Machine-learning estimates, not calculations

{"compound": "TaN(11-20) [P-62m]/Ni3P(100) [I-4] interface", "method": "surrogate r²SCAN+rVV10", "interfacial work of separation [J/m2]": 2.35}
{"compound": "RuSb2(110) [Pnnm]/PbTe(100) [Fm-3m] interface", "method": "surrogate r²SCAN+rVV10", "interfacial work of separation [J/m2]": 0.53}